Machine-learning estimates, not calculations

Within ML-estimated r²SCAN+rVV10, a P4/mmm NbIr (101)/I4/m Zr5Te4 (110) junction is found to have a work of separation of 2.05 J/m². a F-43m CdSe (110)/Pnma LaGaO3 (001) junction was studied in ML-estimated r²SCAN+rVV10, where its work of separation equals 0.74 J/m². Within ML-estimated r²SCAN+rVV10, R-3m RbSmO2(0001) on R-3m SrNiF6(11-20) is found to have a work of separation of 1.25 J/m². an I4/mcm TiSb2 (112)/P-62m Pd2Si (11-21) junction was studied in ML-estimated r²SCAN+rVV10, where its work of separation equals 2.03 J/m². Within ML-estimated r²SCAN+rVV10, Pm-3m TbHg(111) on Fm-3m Ag(111) is found to have a work of separation of 1.95 J/m². a Cmcm Pd3S (110)/F-43m CdTe (110) junction was studied in ML-estimated r²SCAN+rVV10 (remark: this method failed a lab check: work of separation), where its work of separation equals 1.66 J/m². Within ML-estimated r²SCAN+rVV10, a Fd-3m MgAl2O4 (110)/Pnma NdRhO3 (001) junction is found to have a work of separation of 2.6 J/m². a Pnma ZrPtGe (001)/P6/mmm SrAg5 (10-10) junction was studied in ML-estimated r²SCAN+rVV10, where its work of separation equals 2.07 J/m². a P-62m Pd2Si (0001)/P63/mmc Al5C3N (0001) junction was studied in ML-estimated r²SCAN+rVV10 (remark: this method failed a lab check: work of separation), where its work of separation equals 2 J/m². Within ML-estimated r²SCAN+rVV10, an I4/mmm La2BiO2 (101)/P6/mmm YSi2 (10-10) junction is found to have a work of separation of 1.12 J/m². Within ML-estimated r²SCAN+rVV10, a P63/mcm Sc5Si3 (0001)/Im-3m Nb (110) junction is found to have a work of separation of 3.44 J/m². Within ML-estimated r²SCAN+rVV10, a Fddd Sc2Se3 (001)/Fddd Sc2S3 (001) junction is found to have a work of separation of 1.41 J/m².